Crystal; Functional; Remark; Electron barrier [eV]
Mg3La on SiGe (001); ML-r2SCAN with HSE06 band edges; this method failed a lab check; 0.36
TiPt8 on ZnO (000-1); ML-r2SCAN with HSE06 band edges; this method failed a lab check; 0.30